A (11-20)-oriented surface of Ga2PdLa6 [P-62m] was studied in ML-DFT (r2SCAN), where its ΔE_COOH* (r2SCAN) equals -2.97 eV.
Within ML-r2SCAN+rVV10, a-Si0.49Ge0.43Ba0.08O1.92 (remark: a learned potential made the glass) is found to have an elastic modulus of 54 GPa.
the SrAl2Te4 bilayer was studied in ML-r2SCAN+rVV10 (remark: this method failed a lab check), where its energy per unit area required to separate the layers equals 0.247 J m-2.
Within ML-r2SCAN with HSE06's shift, a-Te0.5Nb0.5O2.25 (remark: a learned potential made the glass; this method failed a lab check) is found to have a predicted Tauc bandgap Eg of 3.68 eV.
V2AlC(0001) on top of AlN(0001)A, lattice match 3 was studied in ML-r2SCAN+rVV10 with HSE06 band edges (remark: this method failed a lab check), where its n-type Schottky barrier equals 2.68 eV.
Within ML-DFT (r2SCAN), amorphous Si59Al31Zr10 oxynitride with 31% N (remark: a learned potential made the glass) is found to have a DC dielectric constant of 8.0.
Within ML-DFT (r2SCAN), Ag3Ga10Be2Y4La5 [I4/mmm] is found to have a bulk modulus B0 of 68 GPa.
Within ML-hybrid DFT (HSE06), Pt3K2O7 [P6_3/mmc] is found to have a predicted energy band gap of 3.17 eV.